Output of a DFT surrogate for known or invented materials:

ML-DFT (r2SCAN) run on PtNi₄Pd (Cmmm) finished: ρλ along the worst axis = 8 ×10⁻¹⁶ Ω m²
ML-hybrid DFT (HSE06) run on PbFeCrO₅ (P2₁/c) finished: predicted minimum direct band gap = 2.5 eV